Q: What does ML-r2SCAN+rVV10 give for bilayer NaPH2O2 (remark: this method failed a lab check)?
A: The interlayer separation energy is 0.18 J m-2.

Q: What does ML-r2SCAN+rVV10 give for bilayer NiTe (remark: this method failed a lab check)?
A: The interlayer separation energy is 0.61 J m-2.

Q: What does ML-r2SCAN+rVV10 give for bilayer Hf3Se2 (remark: this method failed a lab check)?
A: The interlayer separation energy is 0.50 J m-2.

Q: What does ML-r2SCAN+rVV10 give for bilayer Y4Te3Se3 (remark: this method failed a lab check)?
A: The interlayer separation energy is 0.27 J m-2.

Task: estimate the ML-r2SCAN+rVV10 result for bilayer CoFeS4 (remark: this method failed a lab check).
Answer: interlayer separation energy 0.68 J m-2

Q: What does ML-r2SCAN+rVV10 give for bilayer HfZrSe4 (remark: this method failed a lab check)?
A: The interlayer separation energy is 0.29 J m-2.

Task: estimate the ML-r2SCAN+rVV10 result for bilayer Hg2CuO2I2 (remark: this method failed a lab check).
Answer: interlayer separation energy 0.28 J m-2

Task: estimate the ML-r2SCAN+rVV10 result for bilayer MoCl2 (remark: this method failed a lab check).
Answer: interlayer separation energy 0.21 J m-2

Q: What does ML-r2SCAN+rVV10 give for bilayer Na2WSe4 (remark: this method failed a lab check)?
A: The interlayer separation energy is 0.24 J m-2.

Task: estimate the ML-r2SCAN+rVV10 result for bilayer NbNiTe5 (remark: this method failed a lab check).
Answer: interlayer separation energy 0.35 J m-2

Q: What does ML-r2SCAN+rVV10 give for bilayer CaC4H2O4(H2O)2 (remark: this method failed a lab check)?
A: The interlayer separation energy is 0.46 J m-2.

Task: estimate the ML-r2SCAN+rVV10 result for bilayer CdAsO3 (remark: this method failed a lab check).
Answer: interlayer separation energy 0.35 J m-2

Task: estimate the ML-r2SCAN+rVV10 result for bilayer InTe (remark: this method failed a lab check).
Answer: interlayer separation energy 0.23 J m-2

Task: estimate the ML-r2SCAN+rVV10 result for bilayer PdSe2O6 (remark: this method failed a lab check).
Answer: interlayer separation energy 0.40 J m-2

Task: estimate the ML-r2SCAN+rVV10 result for bilayer CrSbSe4 (remark: this method failed a lab check).
Answer: interlayer separation energy 0.30 J m-2

Task: estimate the ML-r2SCAN+rVV10 result for bilayer FeBiS3 (remark: this method failed a lab check).
Answer: interlayer separation energy 0.35 J m-2